Machine-learning estimates, not calculations

Q: What does ML-estimated r2SCAN give for mobile interstitial Sc in the +1 charge state in SiC (3C)?
A: The migration barrier is 2.01 eV.

Q: What does ML-HSE06 give for an interstitial Ni atom paired with the P-on-O substitution at nearest-neighbour distance in monoclinic HfO2 in P21/c?
A: The binding energy (Fermi level at mid-gap) is 1.02 eV.

Q: What does ML-estimated HSE06 give for the Ca_Zr-In_Zr complex in monoclinic ZrO2 in P21/c?
A: The binding energy with the Fermi level at the conduction band's bottom is -0.27 eV.

Q: What does ML-predicted HSE06 give for Na occupying one Mg site and Mn on the Mg sublattice side by side in rock-salt MgO?
A: The complex binding energy for total charge +2 is 1.27 eV.

Q: What does estimated r2SCAN give for interstitially diffusing Sb, q = 0 in BeO (wurtzite)?
A: The migration barrier is 0.97 eV.

Q: What does ML-predicted HSE06 give for the Ge_Al-N_i pair in α-Al2O3 (remark: shallow levels aren't counted)?
A: The depth of the +3/+2 level below the CBM is 7.11 eV.

Task: estimate the ML-estimated HSE06 result for a vacancy of O next to interstitial Cu in low quartz (SiO2).
Answer: energy released by the reaction v_O(0) + Cu_i(0) → v_O–Cu_i(0) 1.78 eV

Task: estimate the estimated r2SCAN result for Mo migration by the interstitial mechanism in GeO2 in P3121 (α-quartz, charge +1).
Answer: migration barrier 0.97 eV

Q: What does ML-estimated HSE06 give for P substituting for Al with K occupying one La site as its nearest neighbour in rhombohedral LaAlO3 (remark: shallow levels aren't counted)?
A: The +2/+1 thermodynamic level (from VBM) is 0.21 eV.

Q: What does ML-estimated HSE06 give for a complex of antimony substituting for silicon and a Co_i interstitial in diamond cubic Si (remark: shallow levels aren't counted)?
A: The +1/0 ionization level above the VBM is 0.98 eV.

Task: estimate the ML-estimated HSE06 result for the C_i-Co_i complex in diamond (C).
Answer: defect-pair binding energy for C_i(0) + Co_i(+1) → C_i–Co_i(+1) 2.25 eV

Task: estimate the estimated HSE06 result for the nearest-neighbour configuration of Ca occupying one Al site and the Fe interstitial in wurtzite AlN (remark: shallow levels aren't counted).
Answer: +2/+1 level, VBM-referenced 0.81 eV

Q: What does ML-predicted HSE06 give for La replacing a W atom paired with the W vacancy in bulk 2H-WSe2 (remark: shallow levels aren't counted)?
A: The energy of the 0/-1 transition above the valence band top is 0.63 eV.

Task: estimate the surrogate HSE06 result for one Cr atom in an interstitial position paired with the In vacancy at nearest-neighbour distance in zinc-blende InP.
Answer: defect-pair binding energy for v_In(0) + Cr_i(+1) → v_In–Cr_i(+1) 1.87 eV

Q: What does surrogate HSE06 give for the F-on-N substitution with one Be atom in an interstitial position as its nearest neighbour in wurtzite GaN in P63mc (remark: shallow levels aren't counted)?
A: The transition level above valence band (+2/0) is 2.94 eV.

Task: estimate the ML-predicted HSE06 result for Cd on Zr's site next to Y on Zr's site in Hf0.5Zr0.5O2 in hafnia's polar orthorhombic form, with Hf and Zr in alternate (001) planes.
Answer: binding energy evaluated at mid-gap -0.25 eV

Task: estimate the ML-predicted r2SCAN result for In migration by the interstitial mechanism in CaF2 in Fm-3m (fluorite-type, charge +1).
Answer: energy barrier for diffusion (excluding formation) 1.22 eV

Task: estimate the ML-predicted HSE06 result for a complex of a nickel atom occupying a molybdenum site and interstitial fluorine in bulk 2H-MoS2.
Answer: binding energy (positive if they attract) (Fermi level at mid-gap) -0.02 eV

Q: What does ML-HSE06 give for the Fe_Si-Pt_Si complex in zinc-blende SiGe (an ordered alloy)?
A: The binding energy for Fe_Si(0) + Pt_Si(-1) → Fe_Si–Pt_Si(-1) is 0.24 eV.

Task: estimate the estimated HSE06 result for a single Li interstitial and Na occupying one Ga site side by side in β-Ga2O3.
Answer: pair binding energy at total charge +1 0.59 eV

Task: estimate the ML-HSE06 result for Na at a Si site paired with a V_Zr vacancy in zircon, ZrSiO4.
Answer: binding energy (positive if they attract) (between neutral defects) 3.26 eV

Task: estimate the ML-estimated HSE06 result for Ca on In's site next to Si on In's site in bixbyite In2O3.
Answer: binding energy evaluated at the conduction band's bottom 0.67 eV

Task: estimate the ML-estimated r2SCAN result for K_B–V_B pair in charge state -5 in cubic BN.
Answer: kinetic barrier to long-range diffusion 3.41 eV

Task: estimate the ML-predicted HSE06 result for Sn on Zn's site next to interstitial Zn in zincite (ZnO).
Answer: neutral-state association energy 0.05 eV

Q: What does surrogate HSE06 give for the Cd-on-Sn substitution in the first coordination shell of one As atom in place of a host O atom in litharge-type SnO?
A: The equilibrium binding energy at the valence band's top is 0.72 eV.

Task: estimate the surrogate HSE06 result for the Si_O substitutional defect paired with In substituting for Sn at nearest-neighbour distance in rutile SnO2 (remark: shallow levels aren't counted).
Answer: +1/0 charge-state transition energy above the VBM 2.77 eV

Task: estimate the estimated HSE06 result for carbon at a gallium site paired with copper substituting for gallium in zinc-blende GaAs in F-43m.
Answer: binding energy (attraction positive) for C_Ga(+1) + Cu_Ga(-1) → C_Ga–Cu_Ga(0) 0.55 eV

Q: What does ML-estimated HSE06 give for an As_Cu substitution next to substitutional Te on the O sublattice in Cu2O in Pn-3m?
A: The binding energy of the +1 complex is 0.37 eV.